Learned estimates of DFT results for materials that may not exist.

ML-DFT-r2SCAN gives K<sub>3</sub>La<sub>2</sub>Se<sub>3</sub>O<sub>6</sub>F<sub>9</sub> (Pc) an estimated rate of change of the minimum vertical gap with the natural logarithm of volume of 0.47 eV. ML-r2SCAN+rVV10 predicts that PtTe<sub>2</sub>S<sub>6</sub> (C2) has an estimated rate of change of the minimum vertical gap with the natural logarithm of volume of 2.32 eV. ML-r2SCAN+rVV10 gives KBa<sub>4</sub>In<sub>3</sub>P<sub>6</sub> (C2/m) an estimated rate of change of the minimum vertical gap with the natural logarithm of volume of -0.75 eV. ML-r2SCAN+rVV10 predicts that ThTeS (Pnma) has an estimated rate of change of the minimum vertical gap with the natural logarithm of volume of 3.70 eV. ML-DFT-r2SCAN gives LaAg<sub>3</sub>P<sub>2</sub>Se<sub>8</sub> (C2/c) an estimated rate of change of the minimum vertical gap with the natural logarithm of volume of 0.88 eV. ML-r2SCAN+U+rVV10 predicts that Rb<sub>3</sub>NaMnCl<sub>6</sub> (R-3c) has an estimated rate of change of the minimum vertical gap with the natural logarithm of volume of 0.46 eV. ML-r2SCAN+U+rVV10 predicts that Cr(CaF<sub>4</sub>)<sub>2</sub> (C2/m) has an estimated rate of change of the minimum vertical gap with the natural logarithm of volume of 0.08 eV. ML-r2SCAN+rVV10 gives RhBrCl<sub>2</sub> (C2/m) an estimated rate of change of the minimum vertical gap with the natural logarithm of volume of 0.32 eV. ML-DFT-r2SCAN gives CaSb2O6 (P-31m) an estimated rate of change of the minimum vertical gap with the natural logarithm of volume of -4.24 eV. ML-DFT-r2SCAN gives SrSc<sub>2</sub>S<sub>4</sub> (P1) an estimated rate of change of the minimum vertical gap with the natural logarithm of volume of 2.54 eV. ML-DFT-r2SCAN predicts that BaV<sub>2</sub>O<sub>6</sub> (Pnma) has an estimated rate of change of the minimum vertical gap with the natural logarithm of volume of -0.24 eV. ML-DFT-r2SCAN predicts that Sr<sub>2</sub>ScF<sub>8</sub> (C2/m) has an estimated rate of change of the minimum vertical gap with the natural logarithm of volume of 0.41 eV. ML-DFT-r2SCAN gives Ni<sub>2</sub>SnF<sub>8</sub> (C2/m) an estimated rate of change of the minimum vertical gap with the natural logarithm of volume of -1.18 eV. ML-DFT-r2SCAN predicts that Ca2Cd2HfS5 (C2/m) has an estimated rate of change of the minimum vertical gap with the natural logarithm of volume of 1.42 eV. ML-r2SCAN+rVV10 predicts that C<sub>4</sub>H<sub>14</sub>N<sub>2</sub>O<sub>6</sub>P<sub>2</sub>Zn<sub>2</sub> (P2<sub>1</sub>/c) has an estimated rate of change of the minimum vertical gap with the natural logarithm of volume of -2.43 eV. ML-r2SCAN+rVV10 gives MgInGaSe4 (I-4) an estimated rate of change of the minimum vertical gap with the natural logarithm of volume of -1.97 eV. ML-r2SCAN+rVV10 predicts that C<sub>8</sub>H<sub>12</sub>MnN<sub>2</sub>O<sub>4</sub>S (Pmc2<sub>1</sub>) has an estimated rate of change of the minimum vertical gap with the natural logarithm of volume of 3.50 eV. ML-r2SCAN+rVV10 predicts that VO(TaO<sub>4</sub>) (P4/n) has an estimated rate of change of the minimum vertical gap with the natural logarithm of volume of 0.33 eV. ML-DFT-r2SCAN predicts that BiGaSiO5 (C2/c) has an estimated rate of change of the minimum vertical gap with the natural logarithm of volume of -3.85 eV. ML-DFT-r2SCAN predicts that Sr3ZrF10 (Cmcm) has an estimated rate of change of the minimum vertical gap with the natural logarithm of volume of -1.08 eV. ML-DFT-r2SCAN gives Rb2PdS2 (Immm) an estimated rate of change of the minimum vertical gap with the natural logarithm of volume of -1.38 eV. ML-r2SCAN+rVV10 gives Ba<sub>2</sub>SnSe<sub>3</sub>S (C2/m) an estimated rate of change of the minimum vertical gap with the natural logarithm of volume of 0.49 eV. ML-r2SCAN+rVV10 predicts that In<sub>4</sub>Ga<sub>3</sub>Ag<sub>3</sub>Te<sub>16</sub> (P-1) has an estimated rate of change of the minimum vertical gap with the natural logarithm of volume of 1.03 eV. ML-r2SCAN+rVV10 gives Sr<sub>4</sub>As<sub>2</sub>O (I4mm) an estimated rate of change of the minimum vertical gap with the natural logarithm of volume of 1.13 eV. ML-DFT-r2SCAN gives ScCoO<sub>3</sub> (R3) an estimated rate of change of the minimum vertical gap with the natural logarithm of volume of -1.29 eV. ML-DFT-r2SCAN predicts that Cs<sub>3</sub>AuGe<sub>4</sub> (Pmmn) has an estimated rate of change of the minimum vertical gap with the natural logarithm of volume of 0.50 eV. ML-DFT-r2SCAN gives SrAg(SO4)2 (P-1) an estimated rate of change of the minimum vertical gap with the natural logarithm of volume of 0.07 eV. ML-r2SCAN+rVV10 gives ordered Ag<sub>2</sub>Se<sub>0.5</sub>S<sub>0.5</sub> (I4<sub>1</sub>md) an estimated rate of change of the minimum vertical gap with the natural logarithm of volume of 2.22 eV. ML-r2SCAN+rVV10 gives ordered K<sub>0.625</sub>Na<sub>0.375</sub>Cl (R-3m) an estimated rate of change of the minimum vertical gap with the natural logarithm of volume of -3.65 eV. ML-DFT-r2SCAN predicts that ordered SrSe<sub>0.2</sub>S<sub>0.8</sub> (I4/mmm) has an estimated rate of change of the minimum vertical gap with the natural logarithm of volume of 2.07 eV. ML-r2SCAN+U gives B<sub>3</sub>WO<sub>7</sub> (Cmcm) an estimated rate of change of the minimum vertical gap with the natural logarithm of volume of -0.07 eV. ML-r2SCAN+U gives SrV(PO<sub>4</sub>)<sub>2</sub> (P-1) an estimated rate of change of the minimum vertical gap with the natural logarithm of volume of 0.28 eV.